At the ML-HSEsol level, triclinic bismuth copper indium oxide Bi₂CuInO₆ in P1 shows an estimated band gap of 1.61 eV.
According to ML-DFT-HSE06, rhombohedral K₂LiAsI₆ in R3̄ has an estimated band gap of 2.76 eV.
At the ML-DFT-HSE06 level, Eu2AgSb2 in C2/m shows an estimated band gap of 0.00 eV.
At the ML-PBE0 level, tetragonal La₃NpO₄Cl₄ in P4mm shows an estimated band gap of 3.72 eV.
According to ML-DFT-HSE06, triclinic K₃BrCl₂ in P1 has an estimated band gap of 5.93 eV.
At the ML-DFT-HSE06 level, monoclinic Ca₃MnGe₂MoO₁₀ in Cc shows an estimated band gap of 1.92 eV.
At the ML-DFT-HSE06 level, monoclinic CoU₂F₁₀·8H₂O in P2₁/c shows an estimated band gap of 3.52 eV.
At the ML-DFT-HSE06 level, tetragonal LaCu₁₆Fe₇AlGe₇P₃₂ in P4̄2m shows an estimated band gap of 0.00 eV.
At the ML-DFT-HSE06 level, triclinic Rb₄Na₂AlGaO₆ in P1 shows an estimated band gap of 4.17 eV.
At the ML-DFT-HSE06 level, triclinic Na₅FeBi₂IO₁₁ in P1̄ shows an estimated band gap of 1.42 eV.
According to ML-GW (G0W0@HSE06), tetragonal Ag₄Mn₇In₄SnTe₁₆ in I4̄ has an estimated band gap of 1.12 eV.
According to ML-DFT-HSE06, tetragonal Pd-Zn compound Pd₈Zn in I4/mmm has an estimated band gap of 0.00 eV.
At the ML-HSE06+D3 level, monoclinic mercury fluoride HgF₃ in P2₁/m shows an estimated band gap of 2.02 eV.
At the ML-DFT-HSE06 level, orthorhombic CaB₂N₈ in Pnna shows an estimated band gap of 3.57 eV.
At the ML-DFT-HSE06 level, orthorhombic yttrium platinum titanium nitride YPtTi₂N₄ in Cmcm shows an estimated band gap of 0.00 eV.
According to ML-DFT-HSE06, trigonal plutonium rhodium selenide PuRh₂Se₃ in P3̄m1 has an estimated band gap of 0.00 eV.
At the ML-DFT-HSE06 level, orthorhombic Ca-In-Bi compound CaIn₅Bi₂ in Pbam shows an estimated band gap of 0.00 eV.
At the ML-DFT-HSE06 level, monoclinic lithium protactinium sulfide LiPa₈S₁₇ in C2/m shows an estimated band gap of 0.15 eV.
According to ML-DFT-HSE06, tetragonal La-Zn-Fe-Pd compound LaZn₃Fe₆Pd₂ in P4/mmm has an estimated band gap of 0.00 eV.
According to ML-DFT-HSE06, monoclinic protactinium niobium silver sulfide PaNbAg₆S₈ in C2/c has an estimated band gap of 1.98 eV.
At the ML-DFT-HSE06 level, Ca2Cu2UO5 in C2/m shows an estimated band gap of 2.39 eV.
According to ML-DFT-HSE06, C11H14Cl2N2Sn in P-1 has an estimated band gap of 3.68 eV.
According to ML-DFT-HSE06, monoclinic MgCoN₄O₁₂ in C2/c has an estimated band gap of 4.36 eV.
According to ML-DFT-HSE06, Ba3BiP in Pnma has an estimated band gap of 1.20 eV.
At the ML-GW (G0W0@r²SCAN) level, GaY2N3 in Cc shows an estimated band gap of 3.10 eV.
At the ML-DFT-HSE06 level, cubic GeTa₄S₈ in F4̄3m shows an estimated band gap of 0.00 eV.
At the ML-DFT-HSE06 level, rhombohedral samarium scandium indium oxide Sm₃Sc₂InO₉ in R3̄c (remark: 4f levels left out) shows an estimated band gap of 5.55 eV.
According to ML-DFT-HSE06, Er3Ru2PdSn3 in P-62m (remark: 4f levels left out) has an estimated band gap of 0.00 eV.
At the ML-DFT-HSE06 level, TlNbO3 in P4mm shows an estimated band gap of 2.38 eV.
According to ML-DFT-HSE06, tetragonal zirconium neptunium nitride ZrNpN₂ in I4₁/amd has an estimated band gap of 0.00 eV.
According to ML-GW (G0W0@r²SCAN), monoclinic Zr₂(PO₄)₂(SO₄) in Cc has an estimated band gap of 7.88 eV.
According to ML-DFT-HSE06, KCeO2Cl in Cmc21 has an estimated band gap of 3.90 eV.